BeF$_2$(10$\bar{1}$1)/AlP(110) interface by ML-r2SCAN+rVV10 (remark: this method failed a lab check) => work per unit area to separate the interface into two free surfaces 0.89 J m-2
LaTe(100)/cubic CdS(111)A interface by ML-r2SCAN+rVV10 (remark: this method failed a lab check) => work per unit area to separate the interface into two free surfaces 1.07 J m-2
NbAs(001)/CsH(100) interface by ML-r2SCAN+rVV10 (remark: this method failed a lab check) => work per unit area to separate the interface into two free surfaces 1.09 J m-2
V$_2$B$_3$(010)/LaRhO$_3$(001) interface by ML-r2SCAN+rVV10 (remark: this method failed a lab check) => work per unit area to separate the interface into two free surfaces 4.20 J m-2
Fm-3m Al(100) on Fd-3m ZnAl2O4(100) by ML-r2SCAN+rVV10 (remark: this method failed a lab check) => work per unit area to separate the interface into two free surfaces 2.27 J m-2
VIr$_3$(100)/TiSi$_2$(010) (Cmcm) interface by ML-r2SCAN+rVV10 (remark: this method failed a lab check) => work per unit area to separate the interface into two free surfaces 6.03 J m-2
TaO$_2$(100)/ZnO(0001)A interface by ML-r2SCAN+rVV10 (remark: this method failed a lab check) => work per unit area to separate the interface into two free surfaces 2.42 J m-2
P4/mmm FePt(101) on P42/mnm MoO2(101) by ML-r2SCAN+rVV10 (remark: this method failed a lab check) => work per unit area to separate the interface into two free surfaces 2.74 J m-2